Approximate values from a learned model for materials that may not exist (not first-principles results).

ML-r²SCAN+rVV10 run on amorphous Ti43La26Ge17Ta14 oxide (remark: a learned potential made the glass) finished: volumetric mass density = 5.39 g/cm^3
ML-r²SCAN+rVV10 run on amorphous SiAlZrON (24.5 at.% Si, 13.8 at.% Al, 1.2 at.% Zr, 37.5 at.% O and 23 at.% N) (remark: a learned potential made the glass) finished: volumetric mass density = 2.94 g/cm^3
ML-r²SCAN+rVV10 run on amorphous S-Zn-Ge (33 at.% Zn and 8 at.% Ge, balance S) (remark: a learned potential made the glass) finished: volumetric mass density = 3.44 g/cm^3
ML-r²SCAN+rVV10 run on amorphous HfSiON (29.6 at.% Hf, 4.8 at.% Si, 59 at.% O and 6.6 at.% N) (remark: a learned potential made the glass) finished: volumetric mass density = 8.67 g/cm^3
ML-r²SCAN+rVV10 run on amorphous As30Sb6Pb6Se58 (remark: a learned potential made the glass) finished: volumetric mass density = 4.82 g/cm^3
ML-r²SCAN+rVV10 run on amorphous Si-Ca-Al-O (cation ratio Si:Ca:Al = 82:10:8) (remark: a learned potential made the glass) finished: volumetric mass density = 2.36 g/cm^3
ML-r²SCAN+rVV10 run on amorphous silicon boron aluminum zinc oxide (Si0.59B0.19Al0.17Zn0.05O1.77) (remark: a learned potential made the glass) finished: volumetric mass density = 2.32 g/cm^3
ML-r²SCAN+rVV10 run on amorphous HfTiON (33.6 at.% Hf, 1.4 at.% Ti, 55.3 at.% O and 9.8 at.% N) (remark: a learned potential made the glass) finished: volumetric mass density = 9.54 g/cm^3
ML-r²SCAN+rVV10 run on amorphous Ti-Si-O (cation ratio Ti:Si = 66:34) (remark: a learned potential made the glass) finished: volumetric mass density = 3.20 g/cm^3
ML-r²SCAN+rVV10 run on amorphous B79Co21 oxide (remark: a learned potential made the glass) finished: volumetric mass density = 2.47 g/cm^3
ML-r²SCAN run on amorphous Fe-B-Co-Nb (31 at.% B, 23 at.% Co and 11 at.% Nb, balance Fe) (remark: a learned potential made the glass) finished: volumetric mass density = 7.60 g/cm^3
ML-r²SCAN+rVV10 run on amorphous Sb25Ta11Se64 (remark: a learned potential made the glass) finished: volumetric mass density = 5.56 g/cm^3
ML-r²SCAN+rVV10 run on amorphous tungsten scandium silicon oxide (W0.5Sc0.37Si0.13O2.315) (remark: a learned potential made the glass) finished: volumetric mass density = 4.94 g/cm^3
ML-r²SCAN+rVV10 run on amorphous Se-Si-Sb-Ge (29 at.% Si, 16 at.% Sb and 6 at.% Ge, balance Se) (remark: a learned potential made the glass) finished: volumetric mass density = 3.95 g/cm^3
ML-r²SCAN+rVV10 run on amorphous Hf96Zn4 oxide (remark: a learned potential made the glass) finished: volumetric mass density = 9.45 g/cm^3
ML-r²SCAN+rVV10 run on amorphous Ge26S59As15 (remark: a learned potential made the glass) finished: volumetric mass density = 2.95 g/cm^3
ML-r²SCAN run on amorphous B-Y (47 at.% Y, balance B) (remark: a learned potential made the glass) finished: volumetric mass density = 4.33 g/cm^3
ML-r²SCAN+rVV10 run on amorphous Ta-Lu-O (cation ratio Ta:Lu = 95:5) (remark: a learned potential made the glass) finished: volumetric mass density = 7.58 g/cm^3
ML-r²SCAN+rVV10 run on amorphous tin zinc gallium oxide (Sn0.5Zn0.41Ga0.09O1.545) (remark: a learned potential made the glass) finished: volumetric mass density = 6.21 g/cm^3
ML-r²SCAN+rVV10 run on amorphous Se-Si-In (8 at.% Si and 7 at.% In, balance Se) (remark: a learned potential made the glass) finished: volumetric mass density = 4.25 g/cm^3
ML-r²SCAN+rVV10 run on amorphous Nb80Ta9La7Si4 oxide (remark: a learned potential made the glass) finished: volumetric mass density = 4.57 g/cm^3
ML-r²SCAN run on amorphous La67N22Zr11 (remark: a learned potential made the glass) finished: volumetric mass density = 6.26 g/cm^3
ML-r²SCAN run on amorphous Zr48Cr25B20Si7 (remark: a learned potential made the glass) finished: volumetric mass density = 6.05 g/cm^3
ML-r²SCAN+rVV10 run on amorphous W12Se47Te41 (remark: a learned potential made the glass) finished: volumetric mass density = 5.38 g/cm^3
ML-r²SCAN+rVV10 run on amorphous IWO (In:W = 72:28) (remark: a learned potential made the glass) finished: volumetric mass density = 6.90 g/cm^3
ML-r²SCAN+rVV10 run on amorphous Bi44Ta34Hf22 oxide (remark: a learned potential made the glass) finished: volumetric mass density = 8.61 g/cm^3
ML-r²SCAN+rVV10 run on amorphous SiAlON (26.6 at.% Si, 12 at.% Al, 41.8 at.% O and 19.6 at.% N) (remark: a learned potential made the glass) finished: volumetric mass density = 2.76 g/cm^3
ML-r²SCAN run on amorphous Fe-B-Si (14 at.% B and 12 at.% Si, balance Fe) (remark: a learned potential made the glass) finished: volumetric mass density = 7.03 g/cm^3
ML-r²SCAN+rVV10 run on amorphous SiAlON (21.9 at.% Si, 17.9 at.% Al, 39.1 at.% O and 21.1 at.% N) (remark: a learned potential made the glass) finished: volumetric mass density = 2.88 g/cm^3
ML-r²SCAN run on amorphous Fe49Mo15B29Si7 (remark: a learned potential made the glass) finished: volumetric mass density = 7.37 g/cm^3
ML-r²SCAN+rVV10 run on amorphous Ga-Se-Ge (32 at.% Se and 28 at.% Ge, balance Ga) (remark: a learned potential made the glass) finished: volumetric mass density = 5.06 g/cm^3
ML-r²SCAN+rVV10 run on amorphous tantalum barium niobium oxide (Ta0.44Ba0.3Nb0.26O2.05) (remark: a learned potential made the glass) finished: volumetric mass density = 6.17 g/cm^3